Estimates for ideal, clean interfaces

compound & functional & remark & work of separation [J m⁻²] \\
\hline
cubic NiAl (111)/tetragonal Ba2ZrO4 (001) stack & ML-predicted r2SCAN+rVV10 & this method failed a lab check: work of separation & 1.1 \\
Cmcm ZrSi(111) on P6/mmm TaB2(0001) & ML-predicted r2SCAN+rVV10 & - & 4.2 \\
P63/mmc NiAs(10-10) on Fm-3m BaF2(110) & ML-predicted r2SCAN+rVV10 & this method failed a lab check: work of separation & 0.3 \\
orthorhombic Cr3C2 (001)/cubic Fe3Si (110) stack & ML-predicted r2SCAN+rVV10 & - & 4.9 \\
P213 RuGe(100) on Fdd2 PdF4(100) & ML-predicted r2SCAN+rVV10 & - & 3.2 \\
cubic MgCu2 (110)/hexagonal Os (0001) stack & ML-predicted r2SCAN+rVV10 & - & 3.9 \\
hexagonal MgB2 (0001)/orthorhombic BaH2 (001) stack & ML-predicted r2SCAN+rVV10 & this method failed a lab check: work of separation & 1.7 \\
cubic Mo3Si (100)/cubic MgAu (100) stack & ML-predicted r2SCAN+rVV10 & - & 2.9 \\
rhombohedral Pt3Te4 (0001)/cubic Ti3AlN (110) stack & ML-predicted r2SCAN+rVV10 & - & 2.5 \\
cubic HoRh (110)/cubic FeSi (110) stack & ML-predicted r2SCAN+rVV10 & this method failed a lab check: work of separation & 3.3 \\
tetragonal SrGa4 (112)/trigonal Zr5Te6 (10-11) stack & ML-predicted r2SCAN+rVV10 & - & 0.8 \\
P3121 GeO2(10-10) on Pmc21 InGaN2(010) [wurtzite (10-10)] & ML-predicted r2SCAN+rVV10 & - & 2.6 \\